Q: What does ML-r²SCAN+rVV10 give for ZrTeSe₂ (P2₁/c, No. 14)?
A: The hole effective mass is 0.57 m_e.

Task: estimate the ML-DFT (r2SCAN) result for ordered Cs₀.₅Na₀.₅AlH₄ (C2/c, No. 15).
Answer: hole effective mass 2.95 m_e

Q: What does ML-DFT (r2SCAN) give for MgPdO₂ (P1̄, No. 2)?
A: The hole effective mass is 1.63 m_e.

Q: What does ML-DFT (r2SCAN) give for AgInSeS (P1̄, No. 2)?
A: The hole effective mass is 0.86 m_e.

Task: estimate the ML-r²SCAN+rVV10 result for NaPdPS4 (I4/mcm).
Answer: hole effective mass 1.67 m_e

Q: What does ML-r²SCAN+rVV10 give for SrSn₃Te₄ (P4/mmm, No. 123)?
A: The hole effective mass is 0.120 m_e.

Q: What does ML-r²SCAN+rVV10 give for Al₅Si₄C₄N₅ (Cmc2₁, No. 36)?
A: The hole effective mass is 1.15 m_e.

Task: estimate the ML-r²SCAN+rVV10 result for ordered Tl₂BiSbTe₂.₄Se₁.₆ (R3̄m, No. 166).
Answer: hole effective mass 0.174 m_e

Q: What does ML-r²SCAN+rVV10 give for AlBi2MoSe5Br2 (F-43m)?
A: The hole effective mass is 5.1 m_e.

Task: estimate the ML-DFT (r2SCAN) result for TlTaS(P₂S₇) (P2₁/c, No. 14).
Answer: hole effective mass 3.14 m_e

Q: What does ML-DFT (r2SCAN) give for Na₄Pb₃F₁₀ (C2/c, No. 15)?
A: The hole effective mass is 5.2 m_e.

Q: What does ML-r²SCAN+rVV10 give for Nd2Pt2O7 (Fd-3m)?
A: The hole effective mass is 1.84 m_e.